These calculated values have been blurred a little, so none is exact

Compound & Space group & Case & Method & Remark & Result \\
\hline
zinc-blende Si$_{0.5}$Ge$_{0.5}$ & - & defect pair of P replacing Ge and B replacing Si, modeled as an ordered alloy & approximate HSE06 & B_Si–P_Ge(0) can rearrange into a lower defect; B_Si(-1) can rearrange into a lower defect & pair binding energy for E$_{F}$ at midgap (positive means attraction) 0.33 eV \\
monoclinic HfO2 & P21/c & Al on Hf's site next to Al on Hf's site & approximate HSE06 & - & pair binding energy for neutral defects (positive means attraction) 1.52 eV \\
InP & - & defect pair of Zn replacing In and S replacing P & approximate HSE06 & - & pair binding energy for neutral defects (positive means attraction) 2.02 eV \\
4H-SiC & P63mc & Al on Si's site next to Al on Si's site & approximate HSE06 & - & trap level E$_{t}$ − E$_{v}$ (-1/-2) 0.65 eV \\
diamond cubic Si & Fd-3m & C on Si's site next to interstitial Fe & approximate HSE06 & - & pair binding energy for neutral defects (positive means attraction) 0.47 eV \\
hexagonal La$_{2}$O$_{3}$ & #164 & defect pair of Y replacing La and Hf replacing La & approximate HSE06 & a level of Hf_La(0) may be missing & pair binding energy for (Hf$_{\mathrm{La}}$-Y$_{\mathrm{La}}$)$^{0}$ formed from Hf$_{\mathrm{La}}^{0}$ + Y$_{\mathrm{La}}^{0}$ (positive means attraction) 0.49 eV \\
AlN & - & defect pair of Zr replacing Al and Zr replacing Al & approximate HSE06 & - & trap level E$_{t}$ − E$_{v}$ (0/-1) 4.7 eV \\
GaAs & - & defect pair of Cu replacing Ga and B replacing Ga & approximate HSE06 & - & pair binding energy for E$_{F}$ at midgap (positive means attraction) 0.25 eV \\
InGaZnO4 & P2/m & Si on Ga's site next to interstitial F, an ordered alloy & approximate HSE06 & Si_Ga–F_i(0) can rearrange into a lower defect; Si_Ga–F_i can rearrange into a lower defect; F_i can rearrange into a lower defect & pair binding energy for neutral defects (positive means attraction) 2.43 eV \\
β-Ga$_{2}$O$_{3}$ & #12 & defect pair of Sn replacing Ga and N replacing O & approximate HSE06 & - & pair binding energy for (N$_{\mathrm{O}}$-Sn$_{\mathrm{Ga}}$)$^{+2}$ formed from N$_{\mathrm{O}}^{+1}$ + Sn$_{\mathrm{Ga}}^{+1}$ (positive means attraction) -0.32 eV \\
GaN & - & defect pair of Mg replacing Ga and Li replacing Ga & approximate HSE06 & the host may rearrange around Li_Ga–Mg_Ga(+1) & pair binding energy for (Li$_{\mathrm{Ga}}$-Mg$_{\mathrm{Ga}}$)$^{+1}$ formed from Li$_{\mathrm{Ga}}^{+1}$ + Mg$_{\mathrm{Ga}}^{0}$ (positive means attraction) 0.9 eV \\
monoclinic ZrO$_{2}$ & - & defect pair of Y replacing Zr and N replacing O & approximate HSE06 & - & pair binding energy for E$_{F}$ at the CBM (positive means attraction) -0.43 eV \\